Approximate values from a learned model (not simulated directly)

Within ML-r²SCAN+rVV10, ScRhS₆I₃Cl₃O₆ (space group No. 38) (T = 300 K) is found to have a median mean free path Λ of thermal energy carriers of 6 nm.
Within ML-r2SCAN, Zn₃InGaN₄ (space group No. 1) (T = 300 K) is found to have a median mean free path Λ of thermal energy carriers of 224 nm.
KLaSe₂ (space group No. 157) (T = 300 K) was studied in ML-r²SCAN+rVV10, where its median mean free path Λ of thermal energy carriers equals 17 nm.
Be₂Sn₂AsP₃ (space group No. 5) (T = 300 K) was studied in ML-r2SCAN, where its median mean free path Λ of thermal energy carriers equals 397 nm.
Nd₁₂Sc₃CrHg₄S₂₈ (space group No. 4) (T = 300 K) was studied in ML-r2SCAN, where its median mean free path Λ of thermal energy carriers equals 30 nm.
AgAl₅Te₈ (space group No. 216) (T = 300 K) was studied in ML-r2SCAN, where its median mean free path Λ of thermal energy carriers equals 44 nm.
Within ML-r2SCAN, Be₆V₂SiNi₃O₁₆ (space group No. 15) (T = 300 K) is found to have a median mean free path Λ of thermal energy carriers of 111 nm.
Mn₃CrO₆ (space group No. 148) (T = 300 K) was studied in ML-r²SCAN+U, where its median mean free path Λ of thermal energy carriers equals 51 nm.
C2S (Ca₂SiO₄) (space group No. 166) (T = 300 K) was studied in ML-r2SCAN, where its median mean free path Λ of thermal energy carriers equals 9 nm.
Within ML-r²SCAN+rVV10, RaMn₂Sb₂ (space group No. 139) (T = 300 K) is found to have a median mean free path Λ of thermal energy carriers of 20 nm.
CuYOTe (space group No. 129) (T = 300 K) was studied in ML-r2SCAN, where its median mean free path Λ of thermal energy carriers equals 2.9 nm.
Within ML-r²SCAN+U, MgPt3O6 (space group Cmmm) (at 300 K) is found to have a median mean free path Λ of thermal energy carriers of 136 nm.